Machine-learning estimates for materials that may not exist (not simulated directly)

We ran ML-DFT-r2SCAN on Al3Sn in Pm-3m, No. 221 and found that its B/G ratio is 5.28.